At the ML-HSE06 hybrid DFT level, monoclinic CuNpRbS3 in Cm, monoclinic shows a predicted band gap of 1.89 eV.

At the ML-HSE06 hybrid DFT level, K15Rb5H16IBr3 in P2/c shows a predicted band gap of 4.36 eV.

According to an ML model of an optimally tuned hybrid with spin-orbit coupling, monoclinic Ga4K3NaO8 in P2_1/c, monoclinic has a predicted band gap of 6.25 eV.

At the ML-DD-RSH-CAM with spin-orbit coupling level, monoclinic Al4As11In8Sb in Pm, monoclinic shows a predicted band gap of 1.00 eV.

According to ML-HSE06 hybrid DFT, monoclinic Au2Cu2Sn in C2/c, monoclinic has a predicted band gap of 0.00 eV.

At the ML-HSE06 hybrid DFT level, Rb2Fe(SeO4)F3 in P21/m shows a predicted band gap of 4.12 eV.

According to ML-HSE06 hybrid DFT, Ge9H13N3O in P-1 has a predicted band gap of 2.82 eV.

According to ML-HSE06 hybrid DFT, tetragonal AsGaLa4NaS10 in I-4, tetragonal has a predicted band gap of 0.47 eV.

According to ML-GW (G₀W₀@r²SCAN), AcAsP2O9 in I-42m has a predicted band gap of 7.84 eV.

At the ML-HSE06 hybrid DFT level, tetragonal C3Hf2S18Yb3Zr in I-4m2, tetragonal shows a predicted band gap of 0.12 eV.

At the ML-HSE06 hybrid DFT level, rhombohedral GaHMnO4 in R3, rhombohedral shows a predicted band gap of 3.15 eV.

At the ML-HSE06 hybrid DFT level, Sr2CaBi2 in P-31c shows a predicted band gap of 0.70 eV.